Estimated by a model fitted to DFT

| formula | functional | remark | interfacial work of separation [J m⁻²] |
|---|---|---|---|
| Fm-3m Ag(100) on Pa-3 MgTe2(100) | estimated r2SCAN+rVV10 | this method failed a lab check: work of separation | 0.8 |
| film of monoclinic ZrTe₃(001) on tetragonal TiAl₃(112) | estimated r2SCAN+rVV10 | - | 0.9 |
| Pnma PtSi(101) on Cmcm ScGe(010) | estimated r2SCAN+rVV10 | - | 2.9 |
| film of hexagonal WC(101̄0) on orthorhombic GeS(100) | estimated r2SCAN+rVV10 | this method failed a lab check: work of separation | 0.8 |